Estimated by a model fitted to DFT

Compound  Symmetry  System  Functional  Result
cubic BN  -  Cr interstitial with charge 0  ML-estimated r2SCAN  migration barrier 1.53 eV
4H-SiC  P63mc  interstitial Cr beside B at a C site  ML-predicted HSE06  energy lowering upon pairing, B_C(-1) + Cr_i(+1) → B_C–Cr_i(0) 1.11 eV
w-AlN  -  As on N's site next to a vacancy of N  ML-predicted HSE06  binding energy (attraction positive) for As_N(+1) + v_N(+1) → As_N–v_N(+2) 0.45 eV
α-Al2O3  -  vacancy of O next to interstitial Co  estimated HSE06  binding energy (Fermi level at the conduction band's bottom) 2.35 eV